Estimates from a network trained on simulations for real and hypothetical materials (not calculations).

ML-r2SCAN+U+rVV10 shifted to the HSE06 gap run on ordered Cs0.5Na0.5MnCl3 (C2/c, monoclinic) finished: birefringence at 589 nm = 0.0212